Approximate values from a learned model for real and hypothetical materials (not calculations):

Task: estimate the ML-r2SCAN shifted to the HSE06 gap result for Li8Lu2SnPbS10 (P42/mnm).
Answer: Δn(589 nm) 0.106

Task: estimate the ML-r2SCAN shifted to the HSE06 gap result for Ag6HgSb2PtS7 (P-1).
Answer: Δn(589 nm) 0.49

Task: estimate the ML-r2SCAN shifted to the HSE06 gap result for SrGe2O5 (C2).
Answer: Δn(589 nm) 0.032

Task: estimate the ML-r2SCAN shifted to the HSE06 gap + SOC result for Sr2Ac2FeI3O5 (Cmcm).
Answer: Δn(589 nm) 0.089

Task: estimate the ML-r2SCAN+rVV10 shifted to the HSE06 gap result for K2HfNpAg2Se6 (Cmmm).
Answer: Δn(589 nm) 0.59

Task: estimate the ML-r2SCAN shifted to the HSE06 gap result for YEr3(GaO3)4 (P-1).
Answer: Δn(589 nm) 0.031

Q: What does ML-r2SCAN shifted to the HSE06 gap give for C4H8B8N2 (C2/c)?
A: The Δn(589 nm) is 0.161.

Q: What does ML-r2SCAN+rVV10 shifted to the HSE06 gap give for Na12Mg3As2P4 (R-3m)?
A: The Δn(589 nm) is 0.114.

Task: estimate the ML-r2SCAN shifted to the HSE06 gap + SOC result for K2Li2SrNiAs2S2 (Pmma).
Answer: Δn(589 nm) 0.73

Q: What does ML-r2SCAN+rVV10 shifted to the HSE06 gap give for BeB2Se3Te (P1)?
A: The Δn(589 nm) is 0.092.

Task: estimate the ML-r2SCAN shifted to the HSE06 gap result for RbY(CO3)2 (C2/c).
Answer: Δn(589 nm) 0.120

Q: What does ML-r2SCAN+rVV10 shifted to the HSE06 gap give for NH4Cl(SCN)2 (C2/c)?
A: The Δn(589 nm) is 0.47.

Task: estimate the ML-r2SCAN+rVV10 shifted to the HSE06 gap result for Fr6H6InBr4N3 (P-1).
Answer: Δn(589 nm) 0.0160

Task: estimate the ML-r2SCAN shifted to the HSE06 gap result for KYO2 (P63/mmc).
Answer: Δn(589 nm) 0.073

Task: estimate the ML-r2SCAN+rVV10 shifted to the HSE06 gap result for Sr3AlSb3 (Pnma).
Answer: Δn(589 nm) 0.240

Task: estimate the ML-r2SCAN shifted to the HSE06 gap result for TlSnF6 (P2/m).
Answer: Δn(589 nm) 0.046

Q: What does ML-r2SCAN shifted to the HSE06 gap give for CaAl2P2 (P63/mmc)?
A: The Δn(589 nm) is 0.169.

Q: What does ML-r2SCAN+U shifted to the HSE06 gap give for CaNpV4O12 (P1)?
A: The Δn(589 nm) is 0.34.

Q: What does ML-r2SCAN+rVV10 shifted to the HSE06 gap give for Mg2Zn2TeSe3 (P21/m)?
A: The Δn(589 nm) is 0.063.

Task: estimate the ML-r2SCAN shifted to the HSE06 gap result for Ca2Al3GaGe2S12 (P2/c).
Answer: Δn(589 nm) 0.065

Q: What does ML-r2SCAN shifted to the HSE06 gap give for SrSnO2 (P21/c)?
A: The Δn(589 nm) is 0.193.

Task: estimate the ML-r2SCAN+rVV10 shifted to the HSE06 gap result for InOsH2Cl8 (P-1).
Answer: Δn(589 nm) 0.34

Task: estimate the ML-r2SCAN shifted to the HSE06 gap result for K3IrO4 (P-1).
Answer: Δn(589 nm) 0.59

Task: estimate the ML-r2SCAN shifted to the HSE06 gap result for Na4CsBiO6 (C2).
Answer: Δn(589 nm) 0.071

Q: What does ML-r2SCAN+U shifted to the HSE06 gap give for Fe3RuO6 (Pnma)?
A: The Δn(589 nm) is 0.42.

Task: estimate the ML-r2SCAN+rVV10 shifted to the HSE06 gap result for Bi4TaO4(AsO4)3 (P-4).
Answer: Δn(589 nm) 0.044

Q: What does ML-r2SCAN+rVV10 shifted to the HSE06 gap give for BaZn2Cd2TeS5 (C2)?
A: The Δn(589 nm) is 0.29.

Task: estimate the ML-r2SCAN+rVV10 shifted to the HSE06 gap result for Cs2YNpSe4 (P2/m).
Answer: Δn(589 nm) 0.47

Task: estimate the ML-r2SCAN+rVV10 shifted to the HSE06 gap result for Se18H26Sb4P6O14 (P-1).
Answer: Δn(589 nm) 0.251

Q: What does ML-r2SCAN+rVV10 shifted to the HSE06 gap give for Ga2Se3O6 (P-1)?
A: The Δn(589 nm) is 0.31.

Task: estimate the ML-r2SCAN+U shifted to the HSE06 gap result for RbLuCoO3 (Cmcm).
Answer: Δn(589 nm) 0.142

Task: estimate the ML-r2SCAN+rVV10 shifted to the HSE06 gap result for CaHgTe2 (R3m).
Answer: Δn(589 nm) 0.189